Al17O21N3 [Cm]
functional: ML-r2SCAN
predicted Eg: 4.73 eV